{"formula": "Si0.1875Ge0.8125/AlP on Si0.75Ge0.25(110)", "xc": "ML-HSE06 with spin–orbit coupling", "remark": "this method failed a lab check", "band offset CBM(AlP) − CBM(Si₀.₁₈₇₅Ge₀.₈₁₂₅) [eV]": -0.26}
{"formula": "Cu2ScGaO4", "sg": "P-3m1", "xc": "ML-HSE", "ε_∞": 4.74}
{"formula": "(100)-oriented Mn₅CoSc surface", "sg": "P4/mmm", "xc": "ML-r²SCAN", "vacuum work function [eV]": 3.68}
{"formula": "Zn₀.₅₆₂₅Cd₀.₄₃₇₅Te–MgTe heterointerface (substrate: CdTe(110))", "xc": "ML-HSE06 with spin–orbit coupling", "remark": "this method failed a lab check", "band offset CBM(MgTe) − CBM(Zn₀.₅₆₂₅Cd₀.₄₃₇₅Te) [eV]": 0.88}
{"formula": "amorphous Si83Ta12Mg5 oxide", "xc": "ML-r²SCAN", "remark": "a learned potential made the glass", "formation energy [eV atom⁻¹]": -2.91}
{"formula": "BeMgS₂", "sg": "Pmc2₁", "case": "at 300 K", "xc": "ML-r²SCAN", "lattice thermal conductivity without isotope scattering [W/mK]": 22.6}
{"formula": "NbN(100)–1L-antimonene interface", "xc": "ML-r2SCAN+rVV10 with HSE06 band edges", "remark": "this method failed a lab check", "E_c − E_F at the interface [eV]": 0.53}
{"formula": "melt-quenched amorphous La₃₆.₄Bi₉.₁O₂₇.₃N₂₇.₃", "xc": "ML-r2SCAN+rVV10", "remark": "a learned potential made the glass", "mass density ρ_m [g/cc]": 6.46}
{"formula": "Cr₃Ge/diamond(110)", "xc": "ML-r2SCAN with HSE06 band edges", "remark": "this method failed a lab check", "E_c − E_F at the interface [eV]": 4.12}
{"formula": "rhombohedral Al₂O₃(0001) covered by tetragonal ZnP₂(001)", "xc": "ML-r2SCAN+rVV10 with HSE06 band edges", "band offset VBM(ZnP₂) − VBM(Al₂O₃) [eV]": 2.56}
{"formula": "P63/mmc Zr3Al3C5(0001) on Pnma SrTa2O6(100)", "xc": "ML-r2SCAN+rVV10 with HSE06 band edges", "remark": "this method failed a lab check", "E_c − E_F at the interface [eV]": 0.23}
{"formula": "AlGe₂N₃", "sg": "P6̄m2", "xc": "ML-r²SCAN", "bulk modulus [GPa]": 143}
{"formula": "NbBe₃₅O₃₆", "sg": "P1", "xc": "ML-r²SCAN", "effective mass of electrons [m_0]": 9.5}
{"formula": "rhombohedral Al₂O₃(0001) covered by rhombohedral B(101̄1), fit 2", "xc": "ML-r2SCAN+rVV10 with HSE06 band edges", "band offset VBM(B) − VBM(Al₂O₃) [eV]": 4.38}
{"formula": "MoAs", "sg": "P-6m2", "xc": "ML-r2SCAN+D4", "modulus of rigidity (G) [GPa]": 118}
{"formula": "Ag₂HPO₄", "sg": "C2/m", "xc": "ML-r²SCAN", "modulus of rigidity (G) [GPa]": 16.2}
{"formula": "NbZnGa2", "sg": "I-4m2", "xc": "ML-r²SCAN", "predicted bandgap energy [eV]": 0.00}
{"formula": "crystalline MoPtN₂ on top of a-ZrO₂", "xc": "ML-r²SCAN", "remark": "a learned potential made the glass; this method failed a lab check", "WF_eff [eV]": 4.33}
{"formula": "CaCoPdP2", "sg": "P4/nmm", "xc": "ML-HSE", "predicted bandgap energy [eV]": 0.00}
{"formula": "Pt3In on AlGaN2(000-1)", "xc": "ML-r2SCAN with HSE06 band edges", "remark": "this method failed a lab check", "E_c − E_F at the interface [eV]": 2.83}
{"formula": "Sn₄AlGaK₂", "sg": "P2₁", "case": "at 300 K", "xc": "ML-r²SCAN", "lattice thermal conductivity without isotope scattering [W/mK]": 1.24}
{"formula": "Hf2Zr4Ti2Al3Fe3Rh4", "sg": "P4/mmm", "xc": "ML-r²SCAN", "free-carrier plasma frequency [eV]": 2.72}
{"formula": "(101̄0)-oriented HgMgF surface", "sg": "P6̄2m", "xc": "ML-r²SCAN", "vacuum work function [eV]": 3.92}
{"formula": "IrSbTe", "sg": "P2₁3", "case": "Te-site O", "xc": "ML-DD-RSH-CAM", "remark": "further charges may be stable", "(0/+) level relative to the valence band maximum [eV]": 0.01}
{"formula": "Hg dissolved in Ta at 700 K", "xc": "ML-r²SCAN", "segregation free energy at grain boundaries (ΔF_seg) [eV]": -0.49}
{"formula": "largely disordered AlHf on top of a-HfO₂", "xc": "ML-r²SCAN", "remark": "a learned potential made the glass; this method failed a lab check", "WF_eff [eV]": 3.60}
{"formula": "Hf₃Si on top of a-Al₂O₃", "xc": "ML-r²SCAN", "remark": "a learned potential made the glass; this method failed a lab check", "WF_eff [eV]": 3.69}
{"formula": "Ni₂AgSeO₆", "sg": "P1", "xc": "ML-r2SCAN+U and HSE06", "ε_∞": 6.32}
{"formula": "(101̄1)-oriented Ti₉V₃SiPt₃ surface", "sg": "P6̄m2", "xc": "ML-r²SCAN", "surface energy σ [J/m^2]": 2.21}
{"formula": "Eu₂K₅Si₄O₁₃F", "sg": "P2₁/m", "xc": "ML-r²SCAN", "hole eff. mass [m_0]": 18.6}
{"formula": "Ca₄Y₂Ba₃", "sg": "C2/m", "xc": "ML-r²SCAN", "modulus of rigidity (G) [GPa]": 8.4}
{"formula": "W₄Sc₄MgBa", "sg": "I4/mmm", "xc": "ML-r²SCAN", "bulk modulus [GPa]": 60}